Mg3VGe2 (P-3m1) by ML-r2SCAN meta-GGA → unscreened free-carrier plasma energy ħω_p 2.65 eV
La2Zr12ScIn7Ga2 (R-3m) by ML-r2SCAN meta-GGA → unscreened free-carrier plasma energy ħω_p 2.20 eV
Hf3Co2Pt (P21/m) by ML-r2SCAN meta-GGA → unscreened free-carrier plasma energy ħω_p 2.64 eV
MgSc4CoC2 (P-6m2) by ML-r2SCAN meta-GGA → unscreened free-carrier plasma energy ħω_p 1.99 eV
La3NiPt2 (R-3c) by ML-r2SCAN meta-GGA → unscreened free-carrier plasma energy ħω_p 3.59 eV
Mg4Al3Zn10Ag3 (P63mc) by ML-r2SCAN meta-GGA → unscreened free-carrier plasma energy ħω_p 4.79 eV
Zr4SnGeC2 (P-6m2) by ML-r2SCAN meta-GGA → unscreened free-carrier plasma energy ħω_p 4.43 eV
Mg2ZrIn19Cu8Au8 (I4/mmm) by ML-r2SCAN meta-GGA → unscreened free-carrier plasma energy ħω_p 4.82 eV
LiZnAu3O (I-43m) by ML-r2SCAN meta-GGA → unscreened free-carrier plasma energy ħω_p 4.36 eV
La2InGaPd5Rh3 (R-3m) by ML-r2SCAN meta-GGA → unscreened free-carrier plasma energy ħω_p 3.04 eV
NiCo3S4 (I-42m) by ML-r²SCAN+rVV10 → unscreened free-carrier plasma energy ħω_p 2.25 eV
Ni3PtAl2 (P2_1/m) by ML-r2SCAN meta-GGA → unscreened free-carrier plasma energy ħω_p 4.02 eV
Au2CoGe (P6_3/mmc) by ML-r2SCAN meta-GGA → unscreened free-carrier plasma energy ħω_p 3.87 eV
TiIr3 (Pm-3m) by ML-r2SCAN meta-GGA → unscreened free-carrier plasma energy ħω_p 6.08 eV
SrLaZn2Sn2 (P-3m1) by ML-r2SCAN meta-GGA → unscreened free-carrier plasma energy ħω_p 2.52 eV
Ag5Sc2Al (I4/mcm) by ML-r2SCAN meta-GGA → unscreened free-carrier plasma energy ħω_p 3.66 eV
BaAlGe (P-6m2) by ML-r2SCAN meta-GGA → unscreened free-carrier plasma energy ħω_p 3.48 eV
ScMn3Ir4 (Pmmm) by ML-r2SCAN meta-GGA → unscreened free-carrier plasma energy ħω_p 4.19 eV
V3SnC (Pm-3m) by ML-r2SCAN meta-GGA → unscreened free-carrier plasma energy ħω_p 2.19 eV
Mn5Si3-type Y5Si3 by ML-r2SCAN meta-GGA → unscreened free-carrier plasma energy ħω_p 1.79 eV
Sc4WCu2 (R-3m) by ML-r2SCAN meta-GGA → unscreened free-carrier plasma energy ħω_p 3.03 eV
Y5Nb6Ga7Ag (Pnna) by ML-r2SCAN meta-GGA → unscreened free-carrier plasma energy ħω_p 2.21 eV
YAgBIr2Pt2 (I-42m) by ML-r2SCAN meta-GGA → unscreened free-carrier plasma energy ħω_p 4.04 eV
Sr4Zr8Al3Sn4B (R-3m) by ML-r2SCAN meta-GGA → unscreened free-carrier plasma energy ħω_p 1.91 eV
Nb36IrSi23 (Pmm2) by ML-r2SCAN meta-GGA → unscreened free-carrier plasma energy ħω_p 2.13 eV
Sc6Al11Ge2Pd3Pt2 (P6_3/mmc) by ML-r2SCAN meta-GGA → unscreened free-carrier plasma energy ħω_p 2.53 eV
Sr2PtGe3Al4 (P-4m2) by ML-r2SCAN meta-GGA → unscreened free-carrier plasma energy ħω_p 3.98 eV
LaMg4 (I4/m) by ML-r2SCAN meta-GGA → unscreened free-carrier plasma energy ħω_p 3.59 eV
Y2NiGaSb (P4/mmm) by ML-r²SCAN+rVV10 → unscreened free-carrier plasma energy ħω_p 3.30 eV
Ba2MgIn (I4/mmm) by ML-r2SCAN meta-GGA → unscreened free-carrier plasma energy ħω_p 3.08 eV
SrPd2Si2 (I4/mmm) by ML-r2SCAN meta-GGA → unscreened free-carrier plasma energy ħω_p 5.48 eV
Sc3PdMg2 (P4mm) by ML-r2SCAN meta-GGA → unscreened free-carrier plasma energy ħω_p 3.25 eV